Estimated by a model fitted to DFT

alpha-quartz GeO2, W–H complex (W_Ge–H_i); ML-HSE06; binding energy (positive if they attract) (W_Ge(+1) + H_i(+1) → W_Ge–H_i(+2)): -0.49 eV
beta-Ga2O3 (space group C2/m), P on O's site next to interstitial H; ML-predicted HSE06; binding energy (positive if they attract) (P_O(+1) + H_i(+1) → P_O–H_i(+2)): -0.1 eV
indium gallium zinc oxide (InGaZnO4) (space group P2/m), Ag–Ta complex (AgZn–TaZn), alloy in an ordered configuration; ML-HSE06 (remark: shallow levels aren't counted); transition level above valence band (+2/+1): 2.72 eV
wurtzite BeO, Sb–Y complex (SbBe–YBe); ML-predicted HSE06 (remark: shallow levels aren't counted); transition level above valence band (+4/+2): 2.47 eV
monoclinic ZrO2 (space group P2_1/c), Sn–Cu complex (Sn_Zr–Cu_i); surrogate HSE06 (remark: shallow levels aren't counted); transition level above valence band (+3/+2): 0.54 eV
zircon-type HfSiO4, Mg–vacancy complex (MgSi–VO); ML-estimated HSE06; binding energy (positive if they attract) (Mg_Si(0) + v_O(+2) → Mg_Si–v_O(+2)): 1.96 eV
4H-SiC, Cl–Co complex (Cl_i–Co_i); ML-predicted HSE06; binding energy (positive if they attract) (Fermi level at the conduction band's bottom): 0.68 eV
TiO2 (space group I41/amd), Cl migration by the interstitial mechanism, anatase, charge +3; surrogate r2SCAN; migration barrier: 1.5 eV
monoclinic HfO2, migration of the vanadium interstitial, q=+1; ML-HSE06; migration barrier: 2.76 eV
alpha-Al2O3 (space group R-3c), C on O's site next to Sr on Al's site; ML-predicted HSE06 (remark: shallow levels aren't counted); transition level above valence band (+1/-1): 3.88 eV
diamond cubic Si, Pt–Cl complex (Pt_Si–Cl_i); ML-estimated HSE06; binding energy (positive if they attract) (Pt_Si(-1) + Cl_i(+1) → Pt_Si–Cl_i(0)): 1.23 eV
hafnium zirconium oxide (HfZrO4) (space group Pc), Mg–Re complex (MgHf–ReZr), alloy in an ordered configuration; ML-HSE06; binding energy (positive if they attract) (Mg_Hf(-2) + Re_Zr(+2) → Mg_Hf–Re_Zr(0)): 0.86 eV
zinc-blende ZnSe (space group F-43m), vacancy of Se next to interstitial Mn; estimated HSE06 (remark: shallow levels aren't counted); transition level above valence band (+2/+1): 0.75 eV
wurtzite ZnO, migration of the In interstitial, q=+1; ML-predicted HSE06; migration barrier: 0.93 eV
wurtzite GaN (space group P6_3mc), Mo–O complex (Mo_Ga–O_i); ML-predicted HSE06; binding energy (positive if they attract) (Fermi level at the conduction band's bottom): 1.01 eV
rhombohedral LaAlO3, migration of the Ta interstitial, q=+3; ML-estimated HSE06; migration barrier: 1.78 eV